Formula, Space group, System, Functional, Migration barrier [eV]
LuAuO3, "Pbcm, no. 57", "V_Lu migration, ion charge: 3, path: the easiest", ML-r2SCAN on a learned potential's paths, 2.61
Li5Mg2AlP4, I-42m, "Al migration by the vacancy mechanism, charge: 2, path: the easiest", ML-r2SCAN on a learned potential's paths, 1.62
SrSi2O2N2, "Pbcn, no. 60", "V_Sr migration, ion charge: 2, path: the easiest", ML-r2SCAN on a learned potential's paths, 1.21
HgCd3Te4, "P-43m, no. 215", "V_Cd migration, ion charge: 2, path: the easiest", ML-r2SCAN+rVV10 on a learned potential's paths, 1.04